{"compound": "HfFe5", "space_group": "Cmcm, orthorhombic", "system": "Hf/Fe site exchange, charge: 0", "method": "ML-r²SCAN+rVV10", "ΔE for site exchange of a nearby atom pair [eV]": 1.13}
{"compound": "VPdSi", "space_group": "Pnma", "system": "Pd and V on each other's sites, charge: 0", "method": "ML-r²SCAN", "ΔE for site exchange of a nearby atom pair [eV]": 1.23}
{"compound": "Ce3P3Pd6Pt2Au4", "space_group": "P63/mmc", "system": "Pd and P on each other's sites, charge: 0", "method": "ML-r²SCAN", "ΔE for site exchange of a nearby atom pair [eV]": 1.35}
{"compound": "TaN", "space_group": "C2/m, monoclinic", "system": "N/Ta site exchange, charge: 0", "method": "ML-r²SCAN", "ΔE for site exchange of a nearby atom pair [eV]": 11.24}
{"compound": "Gd2MoO5", "space_group": "Pnma, orthorhombic", "system": "Mo/Gd site exchange, charge: 0", "method": "ML-r²SCAN+U", "ΔE for site exchange of a nearby atom pair [eV]": 2.49}
{"compound": "RuRh5", "space_group": "Cmmm, orthorhombic", "system": "Ru/Rh site exchange, charge: 0", "method": "ML-r²SCAN", "ΔE for site exchange of a nearby atom pair [eV]": 0.01}
{"compound": "Cu5In", "space_group": "P-62m", "system": "Cu and In on each other's sites, charge: 0", "method": "ML-r²SCAN", "ΔE for site exchange of a nearby atom pair [eV]": 0.25}
{"compound": "CrNiRh", "space_group": "Imm2, orthorhombic", "system": "Rh/Cr site exchange, charge: 0", "method": "ML-r²SCAN", "ΔE for site exchange of a nearby atom pair [eV]": 0.29}
{"compound": "Li2LaTcN4", "space_group": "Pmn2_1, orthorhombic", "system": "Li/La site exchange, charge: 0", "method": "ML-r²SCAN", "ΔE for site exchange of a nearby atom pair [eV]": 1.82}
{"compound": "Zr2NiPd", "space_group": "P4/mmm, tetragonal", "system": "Ni/Zr site exchange, charge: 0", "method": "ML-r²SCAN", "ΔE for site exchange of a nearby atom pair [eV]": 1.53}
{"compound": "BaZr2", "space_group": "P-31c, trigonal", "system": "Ba/Zr site exchange, charge: 0", "method": "ML-r²SCAN", "ΔE for site exchange of a nearby atom pair [eV]": 1.67}
{"compound": "Nd3Ir", "space_group": "Amm2, orthorhombic", "system": "Ir/Nd site exchange, charge: 0", "method": "ML-r²SCAN", "ΔE for site exchange of a nearby atom pair [eV]": 3.95}
{"compound": "Mg3Pd20B6", "space_group": "Fm-3m, cubic", "system": "Mg/Pd site exchange, charge: 0", "method": "ML-r²SCAN", "ΔE for site exchange of a nearby atom pair [eV]": 1.12}
{"compound": "Nd2BC", "space_group": "C2/m, monoclinic", "system": "C/Nd site exchange, charge: 0", "method": "ML-r²SCAN", "ΔE for site exchange of a nearby atom pair [eV]": 7.32}
{"compound": "Ni3Bi4O6F6", "space_group": "P-1, triclinic", "system": "Ni/Bi site exchange, charge: 0", "method": "ML-r²SCAN+U", "ΔE for site exchange of a nearby atom pair [eV]": 2.14}
{"compound": "Sr2GeS4", "space_group": "P21", "system": "Ge and Sr on each other's sites, charge: 0", "method": "ML-r²SCAN", "ΔE for site exchange of a nearby atom pair [eV]": 3.52}
{"compound": "ScGe2", "space_group": "Cmcm, orthorhombic", "system": "Ge/Sc site exchange, charge: 0", "method": "ML-r²SCAN", "ΔE for site exchange of a nearby atom pair [eV]": 2.79}
{"compound": "CeCu5Au", "space_group": "Pnma, orthorhombic", "system": "Au/Cu site exchange, charge: 0", "method": "ML-r²SCAN", "ΔE for site exchange of a nearby atom pair [eV]": 0.15}
{"compound": "BaCaAg2Au2", "space_group": "P-3m1", "system": "Au and Ba on each other's sites, charge: 0", "method": "ML-r²SCAN", "ΔE for site exchange of a nearby atom pair [eV]": 3.28}
{"compound": "WMn12", "space_group": "Im-3, cubic", "system": "Mn/W site exchange, charge: 0", "method": "ML-r²SCAN", "ΔE for site exchange of a nearby atom pair [eV]": 0.10}
{"compound": "Ge21O8", "space_group": "I4/m", "system": "Ge and O on each other's sites, charge: 0", "method": "ML-r²SCAN", "ΔE for site exchange of a nearby atom pair [eV]": 2.61}
{"compound": "CaBi12BeTe21", "space_group": "R3, rhombohedral", "system": "Te/Ca site exchange, charge: 0", "method": "ML-r²SCAN+rVV10", "ΔE for site exchange of a nearby atom pair [eV]": 1.10}
{"compound": "SnZrO4", "space_group": "I4_1/a, tetragonal", "system": "Zr/Sn site exchange, charge: 0", "method": "ML-r²SCAN", "ΔE for site exchange of a nearby atom pair [eV]": 0.33}
{"compound": "FeB", "space_group": "Cmcm, orthorhombic", "system": "B/Fe site exchange, charge: 0", "method": "ML-r²SCAN", "ΔE for site exchange of a nearby atom pair [eV]": 4.71}
{"compound": "PbY5Te4", "space_group": "Immm, orthorhombic", "system": "Pb/Y site exchange, charge: 0", "method": "ML-r²SCAN", "ΔE for site exchange of a nearby atom pair [eV]": 4.39}
{"compound": "Ti3TaC4", "space_group": "Cmmm", "system": "Ta and Ti on each other's sites, charge: 0", "method": "ML-r²SCAN", "ΔE for site exchange of a nearby atom pair [eV]": 0.02}
{"compound": "Ba3SiTeSe4", "space_group": "I4/mcm, tetragonal", "system": "Te/Ba site exchange, charge: 0", "method": "ML-r²SCAN", "ΔE for site exchange of a nearby atom pair [eV]": 4.13}
{"compound": "ordered TiGe0.75Si0.25", "space_group": "P2_1/m, monoclinic", "system": "Ge/Si site exchange, charge: 0", "method": "ML-r²SCAN", "ΔE for site exchange of a nearby atom pair [eV]": 0.00}
{"compound": "TiGe2", "space_group": "P6_3/mmc, hexagonal", "system": "Ge/Ti site exchange, charge: 0", "method": "ML-r²SCAN", "ΔE for site exchange of a nearby atom pair [eV]": 3.00}
{"compound": "ordered FeGa1.5Al2.5", "space_group": "Pbcm, orthorhombic", "system": "Fe/Ga site exchange, charge: 0", "method": "ML-r²SCAN", "ΔE for site exchange of a nearby atom pair [eV]": 1.40}
{"compound": "InTaO4", "space_group": "Pbcn, orthorhombic", "system": "In/Ta site exchange, charge: 0", "method": "ML-r²SCAN", "ΔE for site exchange of a nearby atom pair [eV]": 1.40}
{"compound": "N6Ge5", "space_group": "R-3c", "system": "N and Ge on each other's sites, charge: 0", "method": "ML-r²SCAN", "ΔE for site exchange of a nearby atom pair [eV]": 6.63}